crystal	symmetry	case	theory	remark	result
amorphous Y48La41Ni6Si5 oxide	-	-	ML-DFT-r2SCAN	a learned potential made the glass	energy of formation -3.4 eV/atom
ScW₂C₃	P6₃/mcm	(0001)-oriented surface	ML-DFT-r2SCAN	-	workfunction 2.9 eV
Sr2CoHfO6	P4/mmm	-	ML-DFT-r2SCAN	-	E_form -2.8 eV/atom
Zr3In on CdS(0001)	-	-	ML-DFT-r2SCAN	-	interfacial energy γ -1.2 J m-2
Li2InBS4	I-4	-	ML-DFT-r2SCAN	without LO-TO splitting	highest-frequency Γ mode without LO–TO splitting 619 cm⁻¹
rhombohedral Bi₂Se₃(0001)/cubic ZnS(100) interface, coincidence cell 2	-	-	ML-r2SCAN+rVV10	this method failed a lab check	ideal work of separation 0.3 J m-2
Y3Ni3Si	C2/m	-	ML-DFT-r2SCAN	-	shear elastic modulus 30 GPa
amorphous B65Si35 oxynitride with 47% N	-	-	ML-r2SCAN+rVV10	a learned potential made the glass	mass density 2.2 g/cm^3